ML estimates

When Ge on P's site in Rb6PrP19 (P1) is calculated with ML-DFT-HSE06 (remark: further charges may be stable; 4f levels left out), the acceptor level (0/-1) above E_v is 0.77 eV. When the (131) facet of Mg₃In₅ (Cmmm) is calculated with ML-RPBE, the ΔE_N (RPBE) is 0.48 eV. We ran ML-r²SCAN+rVV10 on Ni₃Nb₅O₁₅ (P4/mbm) and found that its predicted energy band gap is 0.00 eV. When barium fluorogermanate (R-3m) is calculated with ML-r²SCAN+rVV10, the effective hole mass is 3.4 m_e.